Estimated by a model fitted to DFT

surrogate HSE06 predicts that a single Be atom replacing Hf immediately neighbouring substitutional Ti on the Hf site in monoclinic HfO2 (remark: shallow levels aren't counted) has a transition level above valence band (+1/0) of 0.66 eV.